Output of a DFT surrogate for possibly hypothetical materials (not first-principles results).

[ML-r2SCAN] monoclinic Ga3Rh5O12 (C2/c, #15): m_h = 5.6 m0
[ML-r2SCAN] monoclinic CsAu(SO4)2 (P2_1/c, #14): m_h = 11.4 m0
[ML-r2SCAN+U] cubic Gd2Sc2O7 (Fd-3m, #227): m_h = 1.91 m0
[ML-r2SCAN+rVV10] monoclinic ZrI2 (P2_1/m, #11): m_h = 1.04 m0
[ML-r2SCAN] orthorhombic Sc6Nb2Ga6C3O29 (Pnnm, #58): m_h = 6.5 m0
[ML-r2SCAN] tetragonal BaSr2GaO4F (I4/mcm, #140): m_h = 2.72 m0
[ML-r2SCAN+rVV10] monoclinic Cs12Cd2I3Br12F (Cm, #8): m_h = 9.8 m0
[ML-r2SCAN+rVV10] orthorhombic CsTmCdSe3 (Cmcm, #63): m_h = 0.72 m0
[ML-r2SCAN] monoclinic K3Ac3C6N8O4 (C2/m, #12): m_h = 3.6 m0
[ML-r2SCAN+rVV10] monoclinic NaClF4 (C2/c, #15): m_h = 10.7 m0
[ML-r2SCAN+rVV10] orthorhombic Rb2Mn3Te4 (Ibam, #72): m_h = 2.18 m0
[ML-r2SCAN+rVV10] C10H10ClNO4 (P21/m): m_h = 7.8 m0
[ML-r2SCAN] rhombohedral LiZnTiF7 (R3, #146): m_h = 9.8 m0
[ML-r2SCAN+U+rVV10] orthorhombic Tl2MoBr5Cl (Pccn, #56): m_h = 1.51 m0
[ML-r2SCAN] K2Na4C4S2O3 (C2/c): m_h = 5.1 m0
[ML-r2SCAN+rVV10] monoclinic Sr2LiBr6 (C2/m, #12): m_h = 2.99 m0
[ML-r2SCAN+rVV10] PbBeBr4 (I41/amd): m_h = 1.51 m0
[ML-r2SCAN+U] monoclinic Mg(VO)2(PO4)2 (C2, #5): m_h = 8.8 m0
[ML-r2SCAN+U] Rb3CrF7 (Pmmm): m_h = 16.3 m0
[ML-r2SCAN+rVV10] Ca3CdCl8 (R-3m): m_h = 2.39 m0
[ML-r2SCAN+rVV10] triclinic C9H6HgO8 (P-1, #2): m_h = 6.5 m0
[ML-r2SCAN] Mg4P6N12Se (I-43m): m_h = 4.6 m0
[ML-r2SCAN+rVV10] tetragonal MgHg2CdS4 (I-42m, #121): m_h = 0.97 m0
[ML-r2SCAN+rVV10] tetragonal K2HgO2 (I4/mmm, #139): m_h = 3.9 m0